Surrogate-model predictions (not first-principles results)

Calculations on LuSi on Ga2AsSb(110) with ML-r²SCAN yield an interface energy of 0.11 J/m².

Calculations on CuZn/O-terminated diamond (111) with ML-r²SCAN yield an interface energy of -2.93 J/m².